Estimates for ideal, clean interfaces

P63/mmc Nb4AlC3(0001) on P63/mmc Ta2AlC(0001) | ML-r2SCAN+rVV10 | work of separation 6.14 J/m²
rock-salt HgPo(100)/CaCu5-type ThIr5(0001) stack | ML-r2SCAN+rVV10 | work of separation 2.66 J/m²
L12 NbIr3(111)/trigonal PtSe2(0001) stack | ML-r2SCAN+rVV10 | work of separation 1.95 J/m²
hexagonal BaAg5(10-10)/orthorhombic RuGa2(010) stack | ML-r2SCAN+rVV10 (remark: this method failed a lab check: work of separation) | work of separation 2.13 J/m²